magnesium titanium indium telluride MgTi3In2Te10 (I-4, #82), Va_Mg^0, μ_Mg at the Mg-rich limit
functional: ML-r2SCAN+rVV10
E_form: 2.7 eV

Ba4Sr5Ca2 (C2/m)
functional: ML-r2SCAN
shear elastic modulus: 6 GPa

Ta5Ti5Pt2 (Fm-3m), (331) surface
functional: ML-r2SCAN
surface energy σ: 2.5 J/m^2

two-layer P2OS2
functional: ML-r2SCAN+rVV10
remark: this method failed a lab check
W_sep: 0.23 J/m^2

GaP(110) covered by Ir2Si
functional: ML-r2SCAN with HSE06 band edges
remark: this method failed a lab check
electron injection barrier: 1.2 eV

La-Pd-Pt-Sn compound La2Pd4Pt2Sn (I4/mmm, #139)
functional: ML-r2SCAN
predicted band gap: 0.0 eV

amorphous HfO2–largely disordered OsPb interface
functional: ML-r2SCAN
remark: a learned potential made the glass
work of adhesion Wad for rigid separation: 0.4 J/m^2

SiGeMo4O10 (R-3c)
functional: ML-r2SCAN
effective mass (holes): 7 m_0

Sc3Cr2MoO12F3 (P21/c, #14)
functional: ML-r2SCAN
static dielectric constant κ: 11

a-FeGaGe (atomic ratio Fe:Ga:Ge = 64:22:14)
functional: ML-r2SCAN+rVV10
remark: a learned potential made the glass
formation energy: 0.0 eV per atom

LiCaLuMg3N4 (P1), neutral Li vacancy, Li-rich
functional: ML-r2SCAN
E_form: 2.6 eV

Ga3Nb12SbO36 (Cm, #8)
functional: ML-r2SCAN
electronic part of the relative permittivity at the r²SCAN level: 5.1

Cr(110) on LaOCl(001) (matlockite structure)
functional: ML-r2SCAN+rVV10
remark: this method failed a lab check
ideal work of separation: 0.7 J/m^2

thallium bismuth zirconium selenide TlBiZr2Se6 (R-3, #148), (01-12) surface plane
functional: ML-r2SCAN+rVV10
valence band maximum below the vacuum level: 5.7 eV

strontium indium oxide Sr3In4O9 (R32, #155), (0001) surface plane
functional: ML-r2SCAN+rVV10
surface energy σ: 1.3 J/m^2

film of Nd(0001) on Si2CN4(100)
functional: ML-r2SCAN+rVV10
remark: this method failed a lab check
ideal work of separation: 2.2 J/m^2

nickel vanadium oxide Ni5V2O8 (P21/c, #14)
functional: ML-r2SCAN+U
shear elastic modulus: 94 GPa

NaNi2Mo2IO11 (P-1)
functional: ML-r2SCAN+U
effective mass (holes): 8 m_0

ScCo2RhB (I-43m)
functional: ML-r2SCAN
predicted band gap: 0.0 eV

Ti2GaC(0001) contact on TlI(010)
functional: ML-r2SCAN+rVV10 with HSE06 band edges
remark: this method failed a lab check
electron injection barrier: 0.9 eV

InGaP2(112) [zincblende (110)] deposited on Cu3VS4(110)
functional: ML-r2SCAN+rVV10 with HSE06 band edges
valence band discontinuity ΔEv (positive if higher in InGaP2): 0.2 eV

Ti-Os-Al compound Ti6Os7Al16 (Fm-3m, #225)
functional: ML-r2SCAN
predicted band gap: 0.0 eV

C-doped Ni at 600 K
functional: ML-r2SCAN
grain boundary segregation free energy: -0.8 eV

Mg-In-Bi compound MgIn2Bi (P4/mmm, #123), (102) surface plane
functional: ML-r2SCAN+rVV10
surface energy σ: 0.4 J/m^2

magnesium zinc phosphide Mg2ZnP2 (P3m1, #156), Li_Mg
functional: ML-r2SCAN with HSE06 band edges
remark: further charges may be stable
ε(−1/0) − Ev: 0.0 eV

zirconium cobalt boride Zr2Co12B7 (P-6, #174), Co_Zr–Zr_Co double antisite, charge: 0
functional: ML-r2SCAN
formation energy of a close antisite pair: 2.5 eV

Cu2Mg3NiNb4O16 (C2/m, #12)
functional: ML-r2SCAN+U
shear elastic modulus: 67 GPa

(01-1)-oriented AgC2S2O6Cl6 surface (P-1, #2), from the bulk band edges
functional: ML-r2SCAN+rVV10
valence band maximum below the vacuum level: 7.2 eV

RbGdP4O12 (C2/c, #15), 300 K
functional: ML-r2SCAN
κL (isotopically pure): 1.3 W/m-K

film of RhTe(10-10) on Sr2Si(001), coincidence cell 2
functional: ML-r2SCAN+rVV10
remark: this method failed a lab check
ideal work of separation: 1.5 J/m^2

film of Pd(111) on MgSiN2(100)
functional: ML-r2SCAN+rVV10
remark: this method failed a lab check
ideal work of separation: 2.4 J/m^2

melt-quenched amorphous Zr–Al–Si–Nb–O (14.6 at.% Zr, 8.5 at.% Al, 5.8 at.% Si, 5.1 at.% Nb and 66.1 at.% O)
functional: ML-r2SCAN
remark: a learned potential made the glass
static k value: 15